Estimates from a network trained on simulations for materials that may not exist

| Compound | Symmetry | Theory | Largest principal plasma frequency [eV] |
|---|---|---|---|
| Zn2Ru4AuGe | P4/mmm, no. 123 | ML-DFT (r2SCAN) | 5.21 |
| U6SnSe3S2 | C2/m | ML-DFT (r2SCAN) | 1.91 |
| Cu2Mg2LaCa | P-3m1, no. 164 | ML-DFT (r2SCAN) | 4.06 |
| Y3Mg2Pd2Pt4Au4 | Pm | ML-DFT (r2SCAN) | 4.53 |
| Ga6MgSr2 | P-3m1, no. 164 | ML-DFT (r2SCAN) | 4.91 |
| Zn4Mg3Sr3 | Amm2, no. 38 | ML-DFT (r2SCAN) | 4.37 |
| Zn3Hf2Si | Pmm2, no. 25 | ML-DFT (r2SCAN) | 4.82 |
| Au5Pt2As5 | C2/m, no. 12 | ML-DFT (r2SCAN) | 4.31 |
| Cr2Pt8P | P4/mmm | ML-DFT (r2SCAN) | 4.20 |
| ordered NbTe1.5S0.5 | P3m1, no. 156 | ML-r2SCAN+rVV10 | 1.82 |
| Ga2RhCe2 | P-6m2, no. 187 | ML-DFT (r2SCAN) | 2.29 |
| Ga3Ir2Ba4 | C2/m, no. 12 | ML-DFT (r2SCAN) | 3.03 |
| WLaY2N4 | R3m, no. 160 | ML-DFT (r2SCAN) | 3.08 |
| Mg5TiPd6 | Cmmm | ML-DFT (r2SCAN) | 5.18 |
| Ga2ScY6 | C2/m, no. 12 | ML-DFT (r2SCAN) | 2.30 |
| BaNiCuSi | P63mc | ML-DFT (r2SCAN) | 5.57 |
| Ca2PdIr3P4 | P-4m2 | ML-DFT (r2SCAN) | 4.43 |
| IrMn3Ba2Ge4 | P-4m2, no. 115 | ML-DFT (r2SCAN) | 2.34 |
| Au3Ca12Co | P4/mmm, no. 123 | ML-DFT (r2SCAN) | 2.32 |
| Y2In3 | Fmm2 | ML-DFT (r2SCAN) | 3.62 |
| Pd5PtZn4 | P4/mmm | ML-DFT (r2SCAN) | 6.40 |
| Bi3MnBa2 | Pmm2, no. 25 | ML-r2SCAN+rVV10 | 2.64 |
| Sr3Ni2P3 | Cmcm | ML-DFT (r2SCAN) | 3.37 |
| Mo3Ga2N6 | P6_3/mcm, no. 193 | ML-DFT (r2SCAN) | 1.07 |
| RhPt7Mg3La | R3m, no. 160 | ML-DFT (r2SCAN) | 3.62 |
| Ca2Al5Zn5SbIr | P4/mmm | ML-DFT (r2SCAN) | 5.23 |
| Al4CrC4 | P2_1/m, no. 11 | ML-DFT (r2SCAN) | 2.14 |
| In3N | R3m | ML-DFT (r2SCAN) | 5.77 |
| NiMg4Si | Cmce, no. 64 | ML-DFT (r2SCAN) | 4.66 |
| ZnSnNiV | P4mm, no. 99 | ML-DFT (r2SCAN) | 3.34 |
| Ca4Rh2Al5 | P2/m | ML-DFT (r2SCAN) | 4.53 |
| SnZnTm | Pnma, no. 62 | ML-DFT (r2SCAN) | 4.05 |